Predictions of a model fitted to DFT for possibly hypothetical materials (not simulated directly)

With ML-HSE06 + SOC, we obtain for the In$_{0.875}$Al$_{0.125}$P$_{0.3125}$Sb$_{0.6875}$/Al$_{0.5625}$In$_{0.4375}$Sb interface on a (001) InP$_{0.6875}$Sb$_{0.3125}$ substrate (remark: this method failed a lab check) an electron barrier from the first layer into the second of 0.67 eV. With ML-HSE06 + SOC, we obtain for the Ga$_{0.8125}$Al$_{0.1875}$N/InN interface on a (10−10) GaN substrate (remark: this method failed a lab check) an electron barrier from the first layer into the second of -1.43 eV. With ML-HSE06 + SOC, we obtain for the MgTe$_{0.125}$S$_{0.875}$/Ga$_{0.6875}$In$_{0.3125}$P interface on a (110) Ge substrate (remark: this method failed a lab check) an electron barrier from the first layer into the second of -0.32 eV. With ML-HSE06 + SOC, we obtain for GaAs0.75Sb0.25/In0.3125Al0.6875As0.3125P0.6875 on InP(110) (remark: this method failed a lab check) an electron barrier from the first layer into the second of 0.44 eV. With ML-HSE06 + SOC, we obtain for the GaAs/In$_{0.0625}$Al$_{0.8125}$Ga$_{0.125}$As$_{0.4375}$P$_{0.5625}$ interface on a (001) GaAs substrate (remark: this method failed a lab check) an electron barrier from the first layer into the second of -0.04 eV. With ML-HSE06 + SOC, we obtain for GaAs0.5625P0.1875Sb0.25/In0.0625Al0.9375As0.4375Sb0.5625 on In0.375Al0.625As(001) (remark: this method failed a lab check) an electron barrier from the first layer into the second of 0.38 eV. With ML-HSE06 + SOC, we obtain for the Zn$_{0.25}$Cd$_{0.75}$S$_{0.5}$Se$_{0.5}$/GaSb interface on a (001) ZnTe substrate (remark: this method failed a lab check) an electron barrier from the first layer into the second of 0.57 eV. Calculations on the AlSb/Ga$_{0.375}$In$_{0.625}$As interface on a (001) GaAs$_{0.9375}$Sb$_{0.0625}$ substrate with ML-HSE06 + SOC (remark: this method failed a lab check) yield an electron barrier from the first layer into the second of -0.49 eV. With ML-HSE06 + SOC, we obtain for the GaSb/InP$_{0.5625}$As$_{0.4375}$ interface on a (110) InP substrate (remark: this method failed a lab check) an electron barrier from the first layer into the second of -0.54 eV. With ML-HSE06 + SOC, we obtain for the In$_{0.125}$Ga$_{0.875}$As$_{0.1875}$P$_{0.8125}$/AlP$_{0.5}$As$_{0.5}$ interface on a (001) Al$_{0.8125}$Ga$_{0.1875}$P substrate (remark: this method failed a lab check) an electron barrier from the first layer into the second of -0.52 eV. Calculations on the Ga$_{0.5625}$Al$_{0.4375}$As/AlP$_{0.0625}$As$_{0.9375}$ interface on a (110) Ge substrate with ML-HSE06 + SOC (remark: this method failed a lab check) yield an electron barrier from the first layer into the second of -0.28 eV. With ML-HSE06 + SOC, we obtain for the In$_{0.5625}$Al$_{0.25}$Ga$_{0.1875}$As/In$_{0.1875}$Ga$_{0.8125}$As$_{0.1875}$Sb$_{0.8125}$ interface on a (001) InP substrate (remark: this method failed a lab check) an electron barrier from the first layer into the second of 0.39 eV. With ML-HSE06 + SOC, we obtain for the Ga$_{0.4375}$In$_{0.5625}$As/Mg$_{0.9375}$Zn$_{0.0625}$Se interface on a (001) InP substrate (remark: this method failed a lab check) an electron barrier from the first layer into the second of 1.03 eV. Calculations on the Ga$_{0.125}$In$_{0.875}$As/In$_{0.625}$Ga$_{0.375}$As$_{0.8125}$Sb$_{0.1875}$ interface on a (001) InAs$_{0.5}$P$_{0.5}$ substrate with ML-HSE06 + SOC (remark: this method failed a lab check) yield an electron barrier from the first layer into the second of 0.11 eV. Calculations on the GaP$_{0.3125}$As$_{0.6875}$/Ge$_{0.625}$Si$_{0.375}$ interface on a (110) Si$_{0.09375}$Ge$_{0.90625}$ substrate with ML-HSE06 + SOC (remark: this method failed a lab check) yield an electron barrier from the first layer into the second of -0.20 eV. Calculations on the InAs/Ga$_{0.75}$Al$_{0.25}$As interface on a (001) In$_{0.3125}$Al$_{0.6875}$P substrate with ML-HSE06 + SOC (remark: this method failed a lab check) yield an electron barrier from the first layer into the second of 0.79 eV. With ML-HSE06 + SOC, we obtain for the InAs/Cd$_{0.75}$Zn$_{0.25}$Se interface on a (001) InAs substrate (remark: this method failed a lab check) an electron barrier from the first layer into the second of 0.40 eV. Calculations on the Mg$_{0.5625}$Cd$_{0.4375}$S/Al$_{0.625}$In$_{0.375}$As interface on a (001) InP substrate with ML-HSE06 + SOC (remark: this method failed a lab check) yield an electron barrier from the first layer into the second of 0.17 eV. Calculations on GaP/Al0.625Ga0.375As0.4375Sb0.5625 on In0.375Al0.625P(001) with ML-HSE06 + SOC (remark: this method failed a lab check) yield an electron barrier from the first layer into the second of 0.04 eV. Calculations on the Ga$_{0.375}$Al$_{0.625}$As/In$_{0.1875}$Al$_{0.3125}$Ga$_{0.5}$As interface on a (110) InP substrate with ML-HSE06 + SOC (remark: this method failed a lab check) yield an electron barrier from the first layer into the second of -0.33 eV. With ML-HSE06 + SOC, we obtain for the Ge$_{0.625}$Si$_{0.375}$/Sn$_{0.0625}$Si$_{0.9375}$ interface on a (110) Si substrate (remark: this method failed a lab check) an electron barrier from the first layer into the second of -0.19 eV. Calculations on the Al$_{0.6875}$In$_{0.3125}$N/Zn$_{0.6875}$Mg$_{0.3125}$O interface on a (0001) GaN substrate with ML-HSE06 + SOC (remark: this method failed a lab check) yield an electron barrier from the first layer into the second of 0.26 eV. With ML-HSE06 + SOC, we obtain for the InAs$_{0.125}$P$_{0.5625}$Sb$_{0.3125}$/In$_{0.25}$Al$_{0.5625}$Ga$_{0.1875}$As$_{0.4375}$Sb$_{0.5625}$ interface on a (110) GaSb substrate (remark: this method failed a lab check) an electron barrier from the first layer into the second of 0.60 eV. Calculations on GaAs0.125P0.875/Al0.25Ga0.75As on GaAs(001) with ML-HSE06 + SOC (remark: this method failed a lab check) yield an electron barrier from the first layer into the second of 0.11 eV.